Machine-learning estimates, not calculations

AuSn₄(010) deposited on BPO₄(100) by ML-estimated r2SCAN+rVV10 (remark: this method failed a lab check: work of separation) -> work of separation 0.31 J/m²
BaAg₅(11-21) deposited on BaSe₃(001) by ML-estimated r2SCAN+rVV10 (remark: this method failed a lab check: work of separation) -> work of separation 1.6 J/m²
cubic LaAlO₃(110) deposited on InNbO₄(110) by ML-estimated r2SCAN+rVV10 -> work of separation 1.78 J/m²
Hf₃Te₂(001) deposited on cubic TaN(100) by ML-estimated r2SCAN+rVV10 -> work of separation 0.83 J/m²